Estimates from a network trained on simulations for materials that may not exist:

With an ML model of a dielectric-dependent hybrid+SOC, we obtain for the β-AlxIn1−xGaO3 (x = 0.5)/β-(AlxGa1−x)2O3 (x = 0.625) heterojunction grown on β-Al0.25Ga1.75O3(−201) (remark: this method failed a lab check) a ΔEc (β-Al1.25Ga0.75O3 relative to β-Al0.5In0.5GaO3) of 0.99 eV.